Task: estimate the ML-HSE06+SOC result for InAs/Ga0.875In0.125As, (001) orientation, at the in-plane lattice constant of GaSb (remark: this method failed a lab check).
Answer: barrier height for electrons going from InAs to In0.125Ga0.875As 0.13 eV